1L MoS₂ covered by a-La₀.₇P₀.₃O₁.₈ by ML-r2SCAN with hybrid band edges (remark: a learned potential made the glass; this method failed a lab check) -> conduction band offset E_c(insulator) − E_c(semiconductor) 3.8 eV
GaN covered by a-Hf₀.₉Si₀.₁O₂ by ML-r2SCAN with hybrid band edges (remark: a learned potential made the glass; this method failed a lab check) -> conduction band offset E_c(insulator) − E_c(semiconductor) 2.1 eV
SiGe₃ covered by a-C₂Hf₂O₇ by ML-r2SCAN with hybrid band edges (remark: a learned potential made the glass; this method failed a lab check) -> conduction band offset E_c(insulator) − E_c(semiconductor) 2.7 eV
Ge covered by a-Si₀.₆Ti₀.₄O₂ by ML-r2SCAN with hybrid band edges (remark: a learned potential made the glass; this method failed a lab check) -> conduction band offset E_c(insulator) − E_c(semiconductor) 2.3 eV
GaN covered by a-In₀.₇Al₀.₃O₁.₅ by ML-r2SCAN with hybrid band edges (remark: a learned potential made the glass; this method failed a lab check) -> conduction band offset E_c(insulator) − E_c(semiconductor) -0.9 eV
GaN covered by a-Hf₀.₇Lu₀.₃O₁.₈₅ by ML-r2SCAN with hybrid band edges (remark: a learned potential made the glass; this method failed a lab check) -> conduction band offset E_c(insulator) − E_c(semiconductor) 1.8 eV
Si covered by a-B₀.₈Pr₀.₂O₁.₅ by ML-r2SCAN with hybrid band edges (remark: a learned potential made the glass; this method failed a lab check; 4f levels left out) -> conduction band offset E_c(insulator) − E_c(semiconductor) 2.8 eV
1L MoTe₂ covered by a-Zr₀.₉Al₀.₁O₁.₉₅ by ML-r2SCAN with hybrid band edges (remark: a learned potential made the glass; this method failed a lab check) -> conduction band offset E_c(insulator) − E_c(semiconductor) 1.4 eV
Si₃Ge covered by a-Al₀.₆Zr₀.₄O₁.₇ by ML-r2SCAN with hybrid band edges (remark: a learned potential made the glass; this method failed a lab check) -> conduction band offset E_c(insulator) − E_c(semiconductor) 1.7 eV
GaSb covered by a-Al₀.₅Si₀.₅O₀.₃₉N₀.₉₁ by ML-r2SCAN with hybrid band edges (remark: a learned potential made the glass; this method failed a lab check) -> conduction band offset E_c(insulator) − E_c(semiconductor) 2.3 eV
GaN covered by a-Y₀.₉La₀.₁O₁.₂₉N₀.₁₄ by ML-r2SCAN with hybrid band edges (remark: a learned potential made the glass; this method failed a lab check) -> conduction band offset E_c(insulator) − E_c(semiconductor) 1.3 eV
amorphous Mg0.6Al0.4O1.2 on GaAs by ML-r2SCAN with hybrid band edges (remark: a learned potential made the glass; this method failed a lab check) -> conduction band offset E_c(insulator) − E_c(semiconductor) 1.8 eV
amorphous Ti0.8Zr0.2O2 on 4H-SiC by ML-r2SCAN with hybrid band edges (remark: a learned potential made the glass; this method failed a lab check) -> conduction band offset E_c(insulator) − E_c(semiconductor) -0.4 eV
4H-SiC covered by a-AlYO₃ by ML-r2SCAN with hybrid band edges (remark: a learned potential made the glass; this method failed a lab check) -> conduction band offset E_c(insulator) − E_c(semiconductor) 0.7 eV
amorphous La0.8Si0.2O1.16N0.29 on GaSb by ML-r2SCAN with hybrid band edges (remark: a learned potential made the glass; this method failed a lab check) -> conduction band offset E_c(insulator) − E_c(semiconductor) 2.0 eV
1L MoS₂ covered by a-Dy₀.₇Si₀.₃O₁.₆₅ by ML-r2SCAN with hybrid band edges (remark: a learned potential made the glass; this method failed a lab check; 4f levels left out) -> conduction band offset E_c(insulator) − E_c(semiconductor) 3.3 eV